Machine-learning estimates:

monoclinic Sc2O2(O2) (P2/m); ML-HSE06; ε(0) 13.8
monoclinic calcium metavanadate (C2/m); ML-r2SCAN+U; ε(0) 10.2
ScAuSn (F-43m); ML-r²SCAN; ε(0) 20.8
monoclinic Rb16Mn4I21Cl3 (C2/m); ML-r2SCAN and r2SCAN+rVV10; ε(0) 5.92